Estimates for ideal, clean interfaces

formula; theory; remark; W_sep [J m-2]
VH2(111) (Fm-3m)/Ni3Si(111) (Pm-3m); ML-estimated r²SCAN+rVV10; -; 2.78
NiB(010) (Cmcm)/SiB3(010) (Imma); ML-estimated r²SCAN+rVV10; this method failed a lab check: work of separation; 2.69
Pcca BiGaO3(001) on R-3m B6O(01-12); ML-estimated r²SCAN+rVV10; -; 2.44
NbP(001) (I41md)/Pt(100) (Fm-3m); ML-estimated r²SCAN+rVV10; -; 5.46
Ru(0001) (P63/mmc)/BaTiO3(100) (P4mm); ML-estimated r²SCAN+rVV10; this method failed a lab check: work of separation; 1.96
Ba(110)/SrO-terminated SrTiO3(001) (cubic perovskite structure) interface; ML-estimated r²SCAN+rVV10; this method failed a lab check: a work of adhesion's change between two substrates; 0.63
HoTe(100) (Fm-3m)/In(110) (I4/mmm); ML-estimated r²SCAN+rVV10; -; 0.92
Cd(0001)/YOF(0001) (rhombohedral oxyfluoride structure) interface; ML-estimated r²SCAN+rVV10; this method failed a lab check: a work of adhesion's change between two substrates; 0.38
NbP(101) (I41md)/Pt2Ge(11-21) (P-62m); ML-estimated r²SCAN+rVV10; -; 3.02
Pb(001) on YF3(010) (β-YF3 structure); ML-estimated r²SCAN+rVV10; this method failed a lab check: a work of adhesion's change between two substrates; 0.27
LaNi2(110) (Fd-3m)/CuGaS2(110) (I-42d); ML-estimated r²SCAN+rVV10; this method failed a lab check: work of separation; 2.08
TiRu(100) (Pm-3m)/AgLaOS(001) (P4/nmm); ML-estimated r²SCAN+rVV10; this method failed a lab check: work of separation; 2.73
HgPo(100) (Fm-3m)/Ta2AlC(0001) (P63/mmc); ML-estimated r²SCAN+rVV10; -; 3.06
Hf2Ge(112) (I4/mcm)/Ti2O(01-11) (P-3m1); ML-estimated r²SCAN+rVV10; -; 3.05
Cmcm TiSi2(010) on I41/a CaWO4(001); ML-estimated r²SCAN+rVV10; this method failed a lab check: work of separation; 1.72
CdSe(110) (F-43m)/YNiSb(100) (F-43m); ML-estimated r²SCAN+rVV10; -; 1.12
PdCoO2(01-15) (R-3m)/RuO2(110) (P42/mnm); ML-estimated r²SCAN+rVV10; -; 1.84
Fd-3m HfMo2(100) on I41md TaP(001); ML-estimated r²SCAN+rVV10; -; 5.23
Ir(100) (Fm-3m)/Re(0001) (P63/mmc); ML-estimated r²SCAN+rVV10; -; 6.16
Mg(0001)/Si3N4(10−10) (β-silicon nitride structure) interface; ML-estimated r²SCAN+rVV10; this method failed its lab check; 1.14
KF(100) (Fm-3m)/MgSiAs2(001) (I-42d); ML-estimated r²SCAN+rVV10; -; 0.17
PdTe(10-10) (P63/mmc)/Co2MnGe(110) (Fm-3m); ML-estimated r²SCAN+rVV10; -; 2.15
Hf(0001) on TaC(110) (rock salt structure); ML-estimated r²SCAN+rVV10; this method has passed no lab check, and failed one on pairs that react; 5.19
Ca(111) (Fm-3m)/W2C(101) (Pbcn); ML-estimated r²SCAN+rVV10; -; 2.56